{"formula": "C14H19BF2O3", "sg": "P-1", "xc": "ML-r²SCAN+rVV10 shifted to the HSE06 gap", "direct absorption at 589 nm [per μm]": 0}
{"formula": "CuYCaTe2S", "sg": "No. 63", "xc": "ML-r²SCAN shifted to the HSE06 gap", "direct absorption at 589 nm [per μm]": 3}
{"formula": "In3Li2SbO8", "sg": "No. 212", "xc": "ML-r²SCAN shifted to the HSE06 gap", "direct absorption at 589 nm [per μm]": 0}
{"formula": "C6H18N8O6S2", "sg": "No. 2", "xc": "ML-r²SCAN shifted to the HSE06 gap", "direct absorption at 589 nm [per μm]": 0}
{"formula": "RuOsSn2Se2", "sg": "No. 29", "xc": "ML-r²SCAN shifted to the HSE06 gap", "direct absorption at 589 nm [per μm]": 26}
{"formula": "sodium bifluoride", "sg": "No. 140", "xc": "ML-r²SCAN+rVV10 shifted to the HSE06 gap", "direct absorption at 589 nm [per μm]": 0}
{"formula": "Sn3Ba8Ge3O20", "sg": "No. 139", "xc": "ML-r²SCAN shifted to the HSE06 gap", "direct absorption at 589 nm [per μm]": 0}
{"formula": "HfSc2Cs2Se6", "sg": "No. 12", "xc": "ML-r²SCAN+rVV10 shifted to the HSE06 gap", "direct absorption at 589 nm [per μm]": 0}
{"formula": "C8H12F6N4O6S2Zn", "sg": "P-1", "xc": "ML-r²SCAN+rVV10 shifted to the HSE06 gap", "direct absorption at 589 nm [per μm]": 0}
{"formula": "CsNiCl3-type cesium cadmium bromide", "xc": "ML-r²SCAN+rVV10 shifted to the HSE06 gap", "direct absorption at 589 nm [per μm]": 0}
{"formula": "HfOF3", "sg": "P212121", "xc": "ML-r²SCAN shifted to the HSE06 gap", "direct absorption at 589 nm [per μm]": 0}
{"formula": "Cr2Tl4O9", "sg": "No. 165", "xc": "ML-r²SCAN+U shifted to the HSE06 gap", "direct absorption at 589 nm [per μm]": 4}
{"formula": "Ce2KCs3Te6", "sg": "No. 12", "xc": "ML-r²SCAN+rVV10 shifted to the HSE06 gap", "direct absorption at 589 nm [per μm]": 21}
{"formula": "Hg2Fr3I7", "sg": "No. 139", "xc": "ML-r²SCAN+rVV10 shifted to the HSE06 gap", "direct absorption at 589 nm [per μm]": 6}
{"formula": "Sc2Cs5S4ICl8", "sg": "No. 12", "xc": "ML-r²SCAN+rVV10 shifted to the HSE06 gap", "direct absorption at 589 nm [per μm]": 0}
{"formula": "CuBCl4", "sg": "No. 14", "xc": "ML-r²SCAN shifted to the HSE06 gap", "direct absorption at 589 nm [per μm]": 0}
{"formula": "Sn2Al2CuP5", "sg": "No. 18", "xc": "ML-r²SCAN+rVV10 shifted to the HSE06 gap", "direct absorption at 589 nm [per μm]": 5}
{"formula": "Ti2Al2SrO8", "sg": "No. 165", "xc": "ML-r²SCAN shifted to the HSE06 gap", "direct absorption at 589 nm [per μm]": 0}
{"formula": "BaLa2Te5O14", "sg": "No. 15", "xc": "ML-r²SCAN shifted to the HSE06 gap", "direct absorption at 589 nm [per μm]": 0}
{"formula": "CuB2H5C4BrN", "sg": "No. 25", "xc": "ML-r²SCAN+rVV10 shifted to the HSE06 gap", "direct absorption at 589 nm [per μm]": 0}
{"formula": "SnTiO4", "sg": "No. 82", "xc": "ML-r²SCAN+rVV10 shifted to the HSE06 gap", "direct absorption at 589 nm [per μm]": 0}
{"formula": "InNa3Rb2I6", "sg": "No. 12", "xc": "ML-r²SCAN+rVV10 shifted to the HSE06 gap", "direct absorption at 589 nm [per μm]": 0}
{"formula": "C6H6Br2CuN4", "sg": "No. 2", "xc": "ML-r²SCAN+rVV10 shifted to the HSE06 gap", "direct absorption at 589 nm [per μm]": 0}
{"formula": "CsAsSeS", "sg": "No. 2", "xc": "ML-r²SCAN+rVV10 shifted to the HSE06 gap", "direct absorption at 589 nm [per μm]": 0}
{"formula": "lanthanum(III) molybdate", "sg": "No. 70", "xc": "ML-r²SCAN shifted to the HSE06 gap", "direct absorption at 589 nm [per μm]": 0}
{"formula": "WSr5Te4O15", "sg": "No. 65", "xc": "ML-r²SCAN shifted to the HSE06 gap", "direct absorption at 589 nm [per μm]": 0}
{"formula": "PdGeO3", "sg": "No. 221", "xc": "ML-r²SCAN shifted to the HSE06 gap", "direct absorption at 589 nm [per μm]": 0}
{"formula": "NpRb2CsO5", "sg": "No. 71", "xc": "ML-r²SCAN shifted to the HSE06 gap + SOC", "direct absorption at 589 nm [per μm]": 0}
{"formula": "ZnNiF4", "sg": "No. 141", "xc": "ML-r²SCAN shifted to the HSE06 gap", "direct absorption at 589 nm [per μm]": 0}
{"formula": "Cr4O5F2", "sg": "C2221", "xc": "ML-r²SCAN+U shifted to the HSE06 gap", "direct absorption at 589 nm [per μm]": 0}
{"formula": "olivine-type Mg2GeS4", "xc": "ML-r²SCAN+rVV10 shifted to the HSE06 gap", "direct absorption at 589 nm [per μm]": 0}
{"formula": "Na2Sn2O3", "sg": "I213", "xc": "ML-r²SCAN+rVV10 shifted to the HSE06 gap", "direct absorption at 589 nm [per μm]": 3}